ML estimates:

ML-r²SCAN+rVV10 with HSE06 band edges gives Pm-3m Mg3NF3(100) on F-43m ZrCoBi(110) a VBM of Mg$_3$NF$_3$ relative to ZrCoBi of -2.80 eV.